Machine-learning estimates, not calculations

| formula | space group | system | functional | remark | result |
|---|---|---|---|---|---|
| α-quartz SiO2 | - | P on O's site next to interstitial N | ML-predicted HSE06 | - | binding energy for all-neutral constituents 3.08 eV |
| 4H-SiC | P63mc | one W atom in place of a host Si atom as a nearest neighbour of N at an interstitial site | estimated HSE06 | shallow levels aren't counted | transition level above valence band (+2/+1) 0.28 eV |
| zinc-blende BN | - | complex of the Sr_B substitutional defect and substitutional Nb on the B site at nearest-neighbour separation | surrogate HSE06 | shallow levels aren't counted | -1/-2 level, VBM-referenced 5.79 eV |
| diamond | - | Bi_C-C_i pair | ML-estimated HSE06 | shallow levels aren't counted | transition level above valence band (0/-1) 3.54 eV |
| zinc-blende InP | F-43m | 1NN complex of Si substituting for In with the Ti-on-In substitution | ML-predicted HSE06 | - | binding energy for E_F pinned at the conduction band's bottom -0.02 eV |
| cubic Sc2O3 | Ia-3 | nearest-neighbor pair of the O vacancy and substitutional C on the O sublattice | surrogate HSE06 | - | energy gain upon C_O(+1) + v_O(+2) → C_O–v_O(+3) 0.31 eV |
| rhombohedral LaAlO3 | - | substitutional Ba on the La site directly beside one P atom in place of a host O atom | ML-estimated HSE06 | - | binding energy of the complex formed via Ba_La(-1) + P_O(+1) → Ba_La–P_O(0) 0.35 eV |
| polar orthorhombic HfO2 | - | Be on Hf's site next to Mg on Hf's site | estimated HSE06 | - | binding energy (positive if they attract) (Fermi level at mid-gap) -0.4 eV |
| GaN | - | pair made of a Li-for-Ga substitution and a vanadium interstitial defect | ML-predicted HSE06 | - | binding energy E$_b$ (energy released on pairing) for $\mathrm{Li_{Ga}}^{-}$ + $\mathrm{vanadium_{i}}^{3+}$ → ($\mathrm{Li_{Ga}}$-$\mathrm{vanadium_{i}}$)$^{2+}$ 3.5 eV |
| zinc-blende GaAs | - | La on Ga's site next to W on Ga's site | ML-predicted HSE06 | - | binding energy evaluated at mid-gap 0.18 eV |
| beta-Ga2O3 | C2/m | 1NN complex of Ca at a site normally held by Ga with one Te atom in place of a host O atom | estimated HSE06 | - | pair binding energy at total charge -1 0.06 eV |
| fluorite CaF2 | - | Sr on the Ca sublattice next to a single Cu interstitial | estimated HSE06 | - | pair binding energy for a Fermi level at mid-gap 0.17 eV |
| diamond-cubic Ge | Fd-3m | 1NN complex of one Ga atom in place of a host Ge atom with Te on the Ge sublattice | ML-HSE06 | - | binding energy (positive if they attract) (Ga_Ge(-1) + Te_Ge(+2) → Ga_Ge–Te_Ge(+1)) 0.83 eV |
| bulk 2H-MoS2 | - | first-neighbour pair formed by the Cu interstitial and Si substituting for S | ML-predicted HSE06 | - | binding energy (positive if they attract) (between neutral defects) 1.44 eV |
| wurtzite BeO | - | B on Be's site next to In on Be's site | ML-estimated HSE06 | shallow levels aren't counted | transition level above valence band (+2/0) 6.22 eV |
| monoclinic ZrO2 | - | missing Zr atom beside a missing Zr atom | surrogate HSE06 | - | energy gain upon v_Zr(-4) + v_Zr(-4) → v_Zr–v_Zr(-8) -1.56 eV |
| 3C-GaP | - | Sn on Ga's site next to a vacancy of Ga | ML-HSE06 | shallow levels aren't counted | +1/0 thermodynamic level below the CBM 2.1 eV |
| beta-Si3N4 | P63/m | calcium atom occupying a silicon site paired with a calcium atom occupying a silicon site | ML-predicted HSE06 | - | binding energy for Ca_Si(0) + Ca_Si(0) → Ca_Si–Ca_Si(0) 1.84 eV |
| θ-Al2O3 | - | extra, interstitial cobalt atom beside a Nb_Al substitution | estimated HSE06 | shallow levels aren't counted | location of ε(+3/+2) above the valence band edge 2.51 eV |
| anatase (TiO2) | - | nearest-neighbour configuration of the Ni_i defect and the V_O defect | ML-predicted HSE06 | shallow levels aren't counted | transition level above valence band (+4/+3) 2.24 eV |
| zircon (ZrSiO4) | - | Be on Si's site next to Mg on Si's site | ML-predicted HSE06 | - | fixed-charge binding energy for Be_Si(+1) + Mg_Si(+1) → Be_Si–Mg_Si(+2) 1.19 eV |
| wurtzite ZnO | - | Ag on Zn's site next to Mo on Zn's site | surrogate HSE06 | - | binding energy of the +3 complex 0.3 eV |
| silicon | - | Te_Si-Fe_i pair | surrogate HSE06 | shallow levels aren't counted | ε(+2/+1) referenced to the valence band edge 0.56 eV |
| wurtzite AlN | P63mc | nearest-neighbor pair of an extra, interstitial N atom and Li replacing an Al atom | ML-HSE06 | - | binding energy associated with Li_Al(0) + N_i(+1) → Li_Al–N_i(+1) 2.88 eV |
| hafnon, HfSiO4 | - | gallium substituting for oxygen paired with a missing silicon atom | surrogate HSE06 | shallow levels aren't counted | transition level for +4/+3 relative to the VBM 1.64 eV |
| hexagonal La2O3 | - | substitutional C on the O site paired with Al at a site normally held by La at nearest-neighbour distance | estimated HSE06 | shallow levels aren't counted | +4/+2 level relative to the VBM 3.03 eV |
| rock-salt MgO | - | nearest-neighbor pair of a sodium interstitial and aluminum substituting for magnesium | ML-HSE06 | - | binding energy associated with Al_Mg(+1) + Na_i(+1) → Al_Mg–Na_i(+2) -0.35 eV |
| InGaZnO4 | P2/m | Ag_Ga-W_Ga pair, an ordered alloy | ML-HSE06 | shallow levels aren't counted | +1/0 level, VBM-referenced 2.7 eV |
| rutile SnO2 | - | substitutional Be on the Sn sublattice diffusing with a Sn vacancy with charge -6 | estimated r2SCAN | - | kinetic barrier to long-range diffusion 1.76 eV |
| In0.5Ga0.5As, with In and Ga in alternate (001) planes (the real alloy is mostly random) | - | Ga on In's site next to Na on In's site | surrogate HSE06 | - | binding energy (positive if they attract) (Ga_In(0) + Na_In(-2) → Ga_In–Na_In(-2)) -0.02 eV |
| Si2N2O | Cmc21 | gallium in place of one nitrogen atom next to nitrogen substituting for oxygen | surrogate HSE06 | shallow levels aren't counted | -2/-3 thermodynamic level below the CBM 0.97 eV |
| zinc-blende AlAs | F-43m | Ge on Al's site next to interstitial vanadium (V, which isn't a vacancy) | surrogate HSE06 | shallow levels aren't counted | donor level (0/+1) above Ev 1.83 eV |